Surrogate-model predictions

crystal  space group  case  theory  remark  result
zinc-blende GaAs  F-43m  Ti on Ga's site next to W on Ga's site  surrogate HSE06 hybrid DFT  -  complex binding energy for EF at the VBM (> 0 is attractive) -0.66 eV
NiSi2  Fm-3m, No. 225  vacancy-assisted diffusion of substitutional Pd on Si sites, fluorite-type  ML-r2SCAN meta-GGA  -  migration barrier 1.75 eV
SnO2  P4_2/mnm, No. 136  diffusion of interstitial Cr, rutile, q = +2  ML-r2SCAN meta-GGA  -  migration barrier 1.07 eV
2H-MoS2  P63/mmc  In on Mo's site next to interstitial Mo  ML-estimated HSE06 hybrid DFT  -  complex binding energy for (In(Mo)–Mo(i)) (q = 0) formed from In(Mo) (q = -2) + Mo(i) (q = +2) (> 0 is attractive) 2.03 eV
ZnSe  F-43m  Ta migration by the interstitial mechanism, zinc-blende, charge +2  ML-estimated HSE06 hybrid DFT  -  migration barrier 1.16 eV
ZnGaInO4  P2/m, No. 10  La-for-In substitution adjacent to a La-for-In substitution, ordered alloy phase  ML-HSE06 hybrid DFT  shallow levels aren't counted  (+/0) level relative to the valence band maximum 0.24 eV
ZnS  F-43m, No. 216  diffusion of interstitial Sn, zinc-blende, q = +2  ML-predicted r2SCAN meta-GGA  -  migration barrier 1.07 eV
GaSb  -  Re-for-Ga substitution adjacent to an As-for-Ga substitution  ML-HSE06 hybrid DFT  shallow levels aren't counted  (2+/+) level's depth below the conduction band minimum 0.53 eV
SiC  F-43m, No. 216  diffusion of interstitial Ta, 3C, q = 0  estimated r2SCAN meta-GGA  -  migration barrier 1.64 eV
monoclinic HfO2  -  Fe interstitial defect adjacent to a Ti-for-Hf substitution  ML-HSE06 hybrid DFT  -  complex binding energy for Fermi level at the host's own trapped hole's level (> 0 is attractive) 0.45 eV
bixbyite In2O3  Ia-3  C on O's site next to Cl on O's site  ML-HSE06 hybrid DFT  -  complex binding energy for EF at the CBM (> 0 is attractive) 0.11 eV
CaF2  Fm-3m, No. 225  Nb-for-Ca substitution adjacent to an As-for-Ca substitution  surrogate HSE06 hybrid DFT  shallow levels aren't counted  (4+/3+) level relative to the valence band maximum 2.78 eV
ZrO2  P42/nmc  Ta migration by the interstitial mechanism, tetragonal, charge +4  ML-estimated r2SCAN meta-GGA  -  migration barrier 2.44 eV
ceria (CeO2)  -  Ta-for-Ce substitution adjacent to a Sc-for-Ce substitution  ML-estimated HSE06 hybrid DFT  -  complex binding energy for (Sc(Ce)–Ta(Ce)) (q = -1) formed from Sc(Ce) (q = -1) + Ta(Ce) (q = 0) (> 0 is attractive) 0.31 eV
BAs  F-43m  Cu migration by the interstitial mechanism, zinc-blende, charge 0  ML-r2SCAN meta-GGA  -  migration barrier 1.07 eV
alpha-Al2O3  -  Mn-for-Al substitution adjacent to a Ge-for-Al substitution  ML-HSE06 hybrid DFT  -  complex binding energy for (Ge(Al)–Mn(Al)) (q = +2) formed from Ge(Al) (q = +1) + Mn(Al) (q = +1) (> 0 is attractive) -0.32 eV
beta-Si3N4  -  H interstitial defect adjacent to a Fe-for-Si substitution  ML-estimated HSE06 hybrid DFT  -  complex binding energy for neutral pair from neutral constituents (> 0 is attractive) 3.91 eV
2H-WSe2  P6_3/mmc, No. 194  Be interstitial defect adjacent to a Sn-for-W substitution  ML-estimated HSE06 hybrid DFT  -  complex binding energy for (Sn(W)–Be(i)) (q = 0) formed from Sn(W) (q = -2) + Be(i) (q = +2) (> 0 is attractive) 1.95 eV
C  Fd-3m  Fe migration by the interstitial mechanism, diamond-cubic, charge +2  estimated r2SCAN meta-GGA  -  migration barrier 2.18 eV
α-BeO  -  K interstitial defect adjacent to a Sc-for-Be substitution  ML-predicted HSE06 hybrid DFT  -  complex binding energy for (Sc(Be)–K(i)) (q = -2) formed from Sc(Be) (q = -1) + K(i) (q = -1) (> 0 is attractive) 1.47 eV
hexagonal La2O3  P-3m1, No. 164  Mn interstitial defect adjacent to a Sc-for-La substitution  ML-estimated HSE06 hybrid DFT  -  complex binding energy for (Sc(La)–Mn(i)) (q = -1) formed from Sc(La) (q = 0) + Mn(i) (q = -1) (> 0 is attractive) 0.55 eV
SrTiO3  I4/mcm  W migration by the interstitial mechanism, tetragonal, charge +4  ML-predicted r2SCAN meta-GGA  -  migration barrier 2.56 eV
GaN  -  vacancy-assisted diffusion of substitutional Sr on Ga sites, q = -4  surrogate r2SCAN meta-GGA  -  migration barrier 2.53 eV
C-type Sc2O3  -  Sc vacancy adjacent to a Te-for-O substitution  estimated HSE06 hybrid DFT  -  complex binding energy for (Te(O)–V(Sc)) (q = -3) formed from Te(O) (q = 0) + V(Sc) (q = -3) (> 0 is attractive) 1.89 eV
InP  -  Ga-for-P substitution adjacent to a Ga-for-In substitution  ML-HSE06 hybrid DFT  shallow levels aren't counted  (4+/2+) level relative to the valence band maximum 0.04 eV
2H-WS2  P6_3/mmc, No. 194  W vacancy adjacent to a B-for-W substitution  ML-predicted HSE06 hybrid DFT  shallow levels aren't counted  (2-/3-) level's depth below the conduction band minimum 0.48 eV
ZrSiO4  I41/amd  Cu migration by the interstitial mechanism, zircon-type, charge 0  ML-predicted HSE06 hybrid DFT  -  migration barrier 0.15 eV
Si  -  vanadium interstitial defect adjacent to a B substitutional  ML-predicted HSE06 hybrid DFT  -  complex binding energy for neutral pair from neutral constituents (> 0 is attractive) 1.54 eV
h-BN  -  P-for-N substitution adjacent to a Be-for-B substitution  surrogate HSE06 hybrid DFT  -  complex binding energy for (Be(B)–P(N)) (q = +2) formed from Be(B) (q = 0) + P(N) (q = +2) (> 0 is attractive) 3.22 eV
MgO  -  diffusion of interstitial Mn, q = +3  ML-r2SCAN meta-GGA  -  migration barrier 0.87 eV
CuAu-I ordered In0.5Ga0.5As  -  S-for-As substitution adjacent to a P-for-As substitution, ordered alloy phase  ML-HSE06 hybrid DFT  -  complex binding energy for (P(As)–S(As)) (q = +1) formed from P(As) (q = 0) + S(As) (q = +1) (> 0 is attractive) 0 eV
GaP  -  vacancy-assisted diffusion of substitutional C on P sites, q = -2  surrogate r2SCAN meta-GGA  -  migration barrier 2.64 eV